cubic SrN2O6(110)/tetragonal CuAlS2(110) junction / ML-r²SCAN+rVV10 / interfacial dipole energy -1.4 eV
Sr2YZrSb4 (space group P2/m) / ML-r²SCAN+rVV10 / elastic constant C13 43 GPa